Surrogate-model predictions

We ran ML-predicted r2SCAN+rVV10 on a hcp Er(0001)/cubic MgPd(100) stack and found that its work of separation is 3.5 J/m^2.

When a cubic NdSe(100)/tetragonal Ta4N5(001) stack is calculated with ML-predicted r2SCAN+rVV10, the work of separation is 1.7 J/m^2.

When Zr(0001) on B-ended ReB2(0001) (rhenium diboride structure) is calculated with ML-predicted r2SCAN+rVV10 (remark: this method has passed no lab check, and failed one on pairs that react), the work of separation is 4.89 J/m^2.

When a cubic Fe(110)/TiSi2(001) [Fddd] stack is calculated with ML-predicted r2SCAN+rVV10, the work of separation is 4.91 J/m^2.

We ran ML-predicted r2SCAN+rVV10 on Nb(110) on TaN-ended TaN(10−11) (tungsten carbide structure) (remark: this method has passed no lab check, and failed one on pairs that react) and found that its work of separation is 4.58 J/m^2.

We ran ML-predicted r2SCAN+rVV10 on Fm-3m AcH2(110) on P42/nmc HfO2(001) (remark: this method failed a lab check: work of separation) and found that its work of separation is 1.16 J/m^2.

When a tetragonal BaTiO3(210)/cubic PbS(110) stack is calculated with ML-predicted r2SCAN+rVV10, the work of separation is 0.86 J/m^2.

When P213 CoSi(100) on Cmcm AgCuS(010) is calculated with ML-predicted r2SCAN+rVV10 (remark: this method failed a lab check: work of separation), the work of separation is 1.68 J/m^2.

When a hexagonal Ti(0001)/tetragonal CuInS2(101) stack is calculated with ML-predicted r2SCAN+rVV10 (remark: this method failed a lab check: work of separation), the work of separation is 3.09 J/m^2.

We ran ML-predicted r2SCAN+rVV10 on Ir(001) on α-cristobalite-structured SiO2(111) (remark: this method failed a lab check: a work of adhesion's change between two substrates) and found that its work of separation is 1.04 J/m^2.

When Im-3m Nb(110) on Fd-3m TiW(100) [bcc (100)] is calculated with ML-predicted r2SCAN+rVV10, the work of separation is 4.03 J/m^2.

We ran ML-predicted r2SCAN+rVV10 on Pm-3m PdCu3(100) on R-3m Bi3Se4(0001) and found that its work of separation is 1.64 J/m^2.